Surrogate-model predictions

| Crystal | Method | Remark | Electron barrier [eV] |
|---|---|---|---|
| GeS(100) [Pnma] with a TaSb2(20-1) [C2/m] overlayer, coincidence cell 2 | ML-r2SCAN+rVV10 with HSE06 band edges | this method failed a lab check | 1.2 |